According to ML-r2SCAN shifted to the HSE06 gap, Y2AsH2I (No. 164) has a n_c(589 nm) of 3.35.

According to ML-r2SCAN shifted to the HSE06 gap, CaIr2As2 (No. 154) has a n_c(589 nm) of 4.10.

At the ML-r2SCAN+U shifted to the HSE06 gap level, YGa4Co2AgO11 (P-3c1) shows a n_c(589 nm) of 2.08.

According to ML-r2SCAN shifted to the HSE06 gap, NaAg2AlF6 (No. 107) has a n_c(589 nm) of 1.55.

According to ML-r2SCAN+U shifted to the HSE06 gap, Tl2Al6VCl18 (No. 148) has a n_c(589 nm) of 1.79.

At the ML-r2SCAN shifted to the HSE06 gap level, ErAlO3 (erbium orthoaluminate) (No. 62) shows a n_c(589 nm) of 1.92.

According to ML-r2SCAN+rVV10 shifted to the HSE06 gap, Ba2InGaSe5 (No. 36) has a n_c(589 nm) of 2.81.

At the ML-r2SCAN+rVV10 shifted to the HSE06 gap level, KRb8Na3Br12 (P4/mmm) shows a n_c(589 nm) of 1.65.